Machine-learning estimates for materials that may not exist

crystal; symmetry; case; method; remark; result
monolayer phosphorene on CoSi2(111); -; -; ML-r2SCAN+rVV10; -; ideal work of separation (unrelaxed) 1.28 J/m2
SrTi0.75Sn0.25O3/YScO3 heterojunction on KNbO3(001); -; -; an ML model of a dielectric-dependent hybrid with spin–orbit coupling; this method failed a lab check; CBO (second layer − the first layer) 2.89 eV
Nb4RaO6; Pmma, No. 51; migration of the O vacancy, path: the easiest; ML-r2SCAN on a learned potential's paths; -; migration energy barrier 1.93 eV
MnK2S2 (110) surface; Ibam, No. 72; from the bulk band edges; ML-HSE06 hybrid DFT; -; ionization potential 3.02 eV
ScK3Si2O7; P63/mmc, No. 194; -; ML-r2SCAN meta-GGA; -; hole mass 2.01 m_0
Cd8Zr3Sb4Te3 (001) surface; C2, No. 5; -; ML-r2SCAN meta-GGA; -; surface energy per unit area 0.39 J/m2
1L-WS2 with an a-Sc0.7Sn0.3O1.65 overlayer; -; -; ML-r2SCAN with hybrid band edges; "a learned potential made the glass; this method failed a lab check"; ΔEc (insulator relative to the semiconductor) 1.02 eV
Pt5SnSb; P4/mmm; (001) surface; ML-RPBE; -; OH adsorption energy (RPBE) 0.72 eV
V(110)/1L-α-In2Se3 (octahedral In down) contact; -; -; ML-r2SCAN+rVV10; -; ideal work of separation (unrelaxed) 6.06 J/m2
Cr5Se4; C2/m, No. 12; Se–Cr exchange defect, charge: 0; ML-r2SCAN meta-GGA; -; antisite pair formation energy (nearby sites) 3.89 eV
MgRh2O4(100) (Fd-3m) on a ScSi(001) (Cmcm) substrate, lattice match 4; -; -; ML-r2SCAN+rVV10; this method failed a lab check; work of separation 4.68 J/m2
FeBa2N2; P-1, No. 2; Al substituting for Ba; ML-r2SCAN with HSE06 band edges; further charges may be stable; acceptor ionization energy (0/−) 1.12 eV